Estimates for ideal, clean interfaces

- trigonal Ni₂In₃(0001)/hexagonal PtSb(101̄0) interface: estimated r2SCAN+rVV10 work of separation 1.58 J/m²
- cubic Al(110)/hexagonal ZrNi₃(101̄1) interface: estimated r2SCAN+rVV10 work of separation 4.54 J/m²
- hexagonal Ru₂B₃(101̄0)/cubic Ir₃Ge₇(110) interface: estimated r2SCAN+rVV10 work of separation 3.02 J/m²
- tetragonal TiSb₂(101)/cubic CoAl(110) interface: estimated r2SCAN+rVV10 work of separation 2.45 J/m²
- hexagonal La(0001)/cubic LaTe(100) interface: estimated r2SCAN+rVV10 work of separation 1.23 J/m²
- monoclinic Pt₅Se₄(001)/hexagonal TiSe(101̄0) interface: estimated r2SCAN+rVV10 work of separation 0.74 J/m²
- orthorhombic CaAg(001)/cubic BaF₂(111) interface: estimated r2SCAN+rVV10 (remark: this method failed a lab check: work of separation) work of separation 0.69 J/m²
- trigonal Ti₂O(0001)/tetragonal Cu₂CdSnTe₄(101) interface: estimated r2SCAN+rVV10 (remark: this method failed a lab check: work of separation) work of separation 2.73 J/m²
- rhombohedral LiPb(011̄2)/hexagonal Tc(101̄0) interface: estimated r2SCAN+rVV10 work of separation 2.28 J/m²
- La(001) on top of La₂SiO₅(1̄01) (X1 oxyorthosilicate type): estimated r2SCAN+rVV10 (remark: this method failed a lab check: a work of adhesion's change between two substrates) work of separation 1.08 J/m²
- orthorhombic Cu₂MgSiS₄(010)/cubic CdSe(110) interface: estimated r2SCAN+rVV10 work of separation 0.55 J/m²
- SnSe(100) (Pnma)/hexagonal Sc₂O₂S(0001) interface: estimated r2SCAN+rVV10 work of separation 0.39 J/m²
- hexagonal V₂AlC(0001)/rhombohedral Sb₂Te₃(0001) interface: estimated r2SCAN+rVV10 (remark: this method failed a lab check: work of separation) work of separation 2.1 J/m²
- tetragonal Hf₂Ge(101)/orthorhombic ZrTe₅(010) interface: estimated r2SCAN+rVV10 work of separation 1.15 J/m²
- tetragonal BaTe₂(112)/tetragonal Ca₄Sb₂O(001) interface: estimated r2SCAN+rVV10 work of separation 0.47 J/m²
- Ni(001) on NbO(110) (niobium monoxide structure): estimated r2SCAN+rVV10 (remark: this method has passed no lab check, and failed one on pairs that react) work of separation 3.81 J/m²
- Pm-3m BaMoO3(111) on Fm-3m K2O(111): estimated r2SCAN+rVV10 (remark: this method failed a lab check: work of separation) work of separation 0.74 J/m²
- hexagonal Zr₅Ge₃(101̄0)/tetragonal Ca₄Sb₂O(001) interface: estimated r2SCAN+rVV10 (remark: this method failed a lab check: work of separation) work of separation 1.61 J/m²
- cubic Mo(100)/rhombohedral GeTe(112̄0) interface: estimated r2SCAN+rVV10 (remark: this method failed a lab check: work of separation) work of separation 3.24 J/m²
- cubic Ir₂P(111)/cubic TmIn₃(110) interface: estimated r2SCAN+rVV10 work of separation 2.79 J/m²
- rhombohedral MoB₂(101̄1)/W(110) (Im3̄m) interface: estimated r2SCAN+rVV10 work of separation 6.5 J/m²
- P6422 TaSi2(10-11) on Pm-3m Ni3Ge(100): estimated r2SCAN+rVV10 work of separation 5.46 J/m²
- P4/mmm CoPt(101) on R-3m TlBiS2(10-14): estimated r2SCAN+rVV10 (remark: this method failed a lab check: work of separation) work of separation 1.76 J/m²
- hexagonal NbGe₂(0001)/tetragonal Ni₃P(101) interface: estimated r2SCAN+rVV10 work of separation 3.1 J/m²